Neural-network predictions for materials that may not exist.

ML-r²SCAN run on Sr3Ag4Ni2 (space group C2/m) finished: sunlight absorbed by an opaque piece = 41.0 %
ML-r²SCAN run on Ca₃F₂Ge (space group P4/nmm) finished: distance to the next conduction band = 0.10 eV
ML-r²SCAN run on LaCoGa (space group P4/nmm) finished: interband ε2 (1.25 eV) = 24.2
ML-r2SCAN+rVV10 run on Cs2PtCl2F2 (space group C2/m) finished: electron density of states mass = 2.8 m_e
ML-r2SCAN with HSE06 band edges run on FOTl (space group R3̄), F antisite on the O site (F_{O}) (remark: further charges may be stable) finished: transition level below conduction band (0/-1) = 0.01 eV
ML-r²SCAN run on Ba2CdTeO6 (space group R-3) finished: vibrational free energy (1000 K) = -297 meV/atom
ML-r2SCAN+rVV10 with HSE06 band edges run on cubic copper(111)/tetragonal silver gallium telluride (110) interface (remark: this method failed a lab check) finished: hole barrier = 0.72 eV
ML-r2SCAN + SOC run on Bi₂CsKO₁₆Te₄ (space group R3̄) finished: r2SCAN gap with the coupling = 2.39 eV
ML-r²SCAN run on TiWIn2 (space group Fm-3m) finished: unscreened plasma energy of free electrons = 4.04 eV
ML-r²SCAN run on La6BO6P3 (space group Cmcm) finished: r2SCAN gap without the coupling = 1.14 eV
ML-r²SCAN run on BNNb₂O₉Ti₁₀ (space group P3m1) finished: magnetic moment = 0.000 μB/atom
ML-r²SCAN run on In₂Si (space group C222) finished: cohesive energy = 3.05 eV/atom